Predictions of a model fitted to DFT for possibly hypothetical materials (not simulated directly):

- Pa3Tb5Te8 (space group R3m): ML-r²SCAN+rVV10 mean atomic volume 29.1 Å³ per atom